formula; space group; functional; effective mass of electrons [m₀]
Ra3Sb2O8; Fm-3m; ML-r²SCAN; 0.30
BaLa2Ti3O10 (barium lanthanum titanium oxide); Cmcm; ML-r²SCAN; 0.77